formula  space group  case  functional  result
LiAlTe2  I-42d  -  ML-r2SCAN+D4  mean lattice thermal conductivity with one isotope of each element at 300 K by the Boltzmann equation in r2SCAN 7.3 W/(m K)
B1 C1 Li1  P42/m, No. 84  -  ML-DFT-r2SCAN  mean lattice thermal conductivity with one isotope of each element at 300 K by the Boltzmann equation in r2SCAN 45 W/(m K)
Bi1 O3 Sc1  P4/mmm, No. 123  temperature: 300  ML-r2SCAN+rVV10  mean lattice thermal conductivity with one isotope of each element at 300 K by the Boltzmann equation in r2SCAN 5.7 W/(m K)
In3 P1 S3  Pmn21, No. 31  T = 300 K  ML-r2SCAN+rVV10  isotopically pure lattice thermal conductivity 3.3 W/(m K)
K1 O14 P3 U2  Pbcn, No. 60  T = 300 K  ML-DFT-r2SCAN  isotopically pure lattice thermal conductivity 0.85 W/(m K)
Cs3In3OSe4S  P-1  temperature: 300  ML-DFT-r2SCAN  mean lattice thermal conductivity with one isotope of each element at 300 K by the Boltzmann equation in r2SCAN 0.37 W/(m K)
Ho1 Li3 P2  P-3m1, No. 164  -  ML-r2SCAN+rVV10  mean lattice thermal conductivity with one isotope of each element at 300 K by the Boltzmann equation in r2SCAN 4.7 W/(m K)
HfCO3  R-3  -  ML-r2SCAN+rVV10  mean lattice thermal conductivity with one isotope of each element at 300 K by the Boltzmann equation in r2SCAN 6.3 W/(m K)
B5 P3 S3  Pmm2, No. 25  T = 300 K  ML-r2SCAN+rVV10  isotopically pure lattice thermal conductivity 136 W/(m K)
O35 S1 Ta12 Y4  P-3m1, No. 164  T = 300 K  ML-DFT-r2SCAN  isotopically pure lattice thermal conductivity 2.78 W/(m K)
As1 Cd1 In1 S1  R3m, No. 160  -  ML-DFT-r2SCAN  mean lattice thermal conductivity with one isotope of each element at 300 K by the Boltzmann equation in r2SCAN 13.2 W/(m K)
Lu1 Mg6 Rb1 S8  R-3m, No. 166  -  ML-DFT-r2SCAN  mean lattice thermal conductivity with one isotope of each element at 300 K by the Boltzmann equation in r2SCAN 8.8 W/(m K)